Output of a DFT surrogate for known or invented materials

[ML-r2SCAN meta-GGA] trigonal Ga3V7Se2S9 in P-3: bare Drude plasma energy = 1.2 eV